Estimates for ideal, clean interfaces

## hexagonal Ru (101̄0)/tetragonal CdGeAs₂ (110) interface
ML-r2SCAN+rVV10 results
remark: this method failed a lab check: work of separation
work of separation: 3.09 J m⁻²

## PbFCl-type LaSF (001)/trirutile MgTa₂O₆ (100) interface
ML-r2SCAN+rVV10 results
work of separation: 0.94 J m⁻²